Surrogate-model predictions

compound & symmetry & case & method & E_b (energy cost of separating the pair) for neutral pair from neutral constituents [eV] \\
\hline
GaInO4Zn & P2/m & vanadium at an interstitial site neighboring a La-on-In substitution, modeled as an ordered alloy & ML-predicted HSE06 & 0.26 \\